Estimates, from a fitted model

Columns: ML-estimated linear thermal expansion coefficient [10⁻⁶/K]; ML-estimated formation enthalpy [eV atom⁻¹]; ML-estimated melting temperature [K]
Be13Sr, 9.8 -0.04 1775
Y0.008Nd0.002Mg3.49Sb2 (No. 164), 23.1 -0.47 1233
Hf2InB, 8.2 -0.56 1903
Cu0.2Pt0.8, 9.7 -0.04 1627
Sr2La6O11, 12.4 -3.6 2434
Gd2In4Te2O15, 7.6 -2.2 1858
Pnma LaCr0.88Mg0.12O3, 8.9 -3.2 2631
Dy3AlS6, 10.9 -2.1 1714